Approximate values from a learned model for known or invented materials (not first-principles results)

formula; symmetry; functional; cohesive energy Ec [eV/atom]
GeFr5WSeS6; #6; ML-r2SCAN; 3.68
Ca2IrSeF5; P3m1; ML-r2SCAN+rVV10; 5.08
Mg3PN; P21/m; ML-r2SCAN; 3.44
CuMnSSe; #186; ML-r2SCAN+rVV10; 4.01
Nb3Al2Sn; #213; ML-r2SCAN; 5.26
CaIr2Sn2; #129; ML-r2SCAN; 5.05
Ga2Mo3O12; #148; ML-r2SCAN; 5.43
MgGeSe; #129; ML-r2SCAN+rVV10; 3.57
Fr12Rb2TlI9; Pm; ML-r2SCAN; 2.41
SrAgN; Pmmn; ML-r2SCAN+rVV10; 3.63
MgGeN2; #166; ML-r2SCAN; 4.27
Ag2ZrWO6; #7; ML-r2SCAN; 5.78
Sc2RuCu2; #139; ML-r2SCAN; 4.84
CuZrP4; Pmmm; ML-r2SCAN; 4.40
FeCuAu; Cmcm; ML-r2SCAN; 3.94
Rb12ZnFeF24; #148; ML-r2SCAN; 3.48